ML estimates for known or invented materials (not calculations).

With ML-r²SCAN, we obtain for Zr3RuIrPtAl3 in P-6, No. 174 a plasma frequency of 3.31 eV.

With ML-r²SCAN, we obtain for the Zr-Ir-Al compound ZrIr6Al5 in Cmmm, No. 65 a plasma frequency of 4.48 eV.

Calculations on HfZr2CoCa2In3 in Amm2, No. 38 with ML-r²SCAN yield a plasma frequency of 2.04 eV.

Calculations on strontium lanthanum antimonide (SrLa5Sb6) in C2/m, No. 12 with ML-r²SCAN+rVV10 yield a plasma frequency of 2.35 eV.

With ML-r²SCAN, we obtain for Y6AlAs2Se3 in C2/m, No. 12 a plasma frequency of 3.17 eV.

With ML-r²SCAN, we obtain for Ba3La2Hf4Ag3O18 in Pmmn a plasma frequency of 1.18 eV.

Calculations on the Ni-Ir-Ga compound NiIr4Ga5 in P4/mmm, No. 123 with ML-r²SCAN yield a plasma frequency of 4.75 eV.

With ML-r²SCAN+rVV10, we obtain for Y3BiTe2 in Immm a plasma frequency of 4.66 eV.

Calculations on the Sc-Hf-Ir compound ScHf2Ir3 in P4/mmm, No. 123 with ML-r²SCAN yield a plasma frequency of 5.53 eV.

With ML-r²SCAN, we obtain for the Ta-Ir-Au compound Ta5Ir4Au in P4/mmm, No. 123 a plasma frequency of 6.37 eV.

Calculations on zirconium indium carbide (Zr3In2C2) in R-3m, No. 166 with ML-r²SCAN yield a plasma frequency of 3.86 eV.

With ML-r²SCAN, we obtain for the Y-In-Ba compound YIn3Ba8 in P4/nmm, No. 129 a plasma frequency of 1.63 eV.

With ML-r²SCAN, we obtain for copper indium sulfide (CuIn2S4) in Fd-3m, No. 227 a plasma energy in r2SCAN of 2.24 eV.

Calculations on Y6Pt2In in Immm with ML-r²SCAN yield a plasma frequency of 1.60 eV.

Calculations on Mg2Co2Ge in P4/mbm with ML-r²SCAN yield a plasma frequency of 2.34 eV.

With ML-r²SCAN, we obtain for Zr2TiAg2BPd2 in Cmme, No. 67 a plasma frequency of 3.06 eV.

Calculations on zirconium chromium silicide (Zr2CrSi2) in P4/mbm, No. 127 with ML-r²SCAN yield a plasma frequency of 2.24 eV.

Calculations on aluminum ruthenium carbide (Al4RuC2) in Cmcm, No. 63 with ML-r²SCAN yield a plasma frequency of 2.75 eV.

Calculations on LaCu2As2 in P4/nmm with ML-r²SCAN yield a plasma frequency of 4.38 eV.

Calculations on Ca2MnAs3Rh9W3 in P-4m2 with ML-r²SCAN yield a plasma frequency of 2.63 eV.

With ML-r²SCAN+rVV10, we obtain for rubidium palladium plutonium sulfide (RbPdPuS3) in P21/m, No. 11 a plasma frequency of 1.38 eV.

With ML-r²SCAN, we obtain for Fe2Ru4PtAl in P4/mmm a plasma frequency of 3.47 eV.

Calculations on hafnium silicide (Hf5Si3) in I4/mcm, No. 140 with ML-r²SCAN yield a plasma frequency of 2.67 eV.

Calculations on the Ba-Mg-Sn compound BaMg2Sn4 in Immm, No. 71 with ML-r²SCAN yield a plasma frequency of 4.07 eV.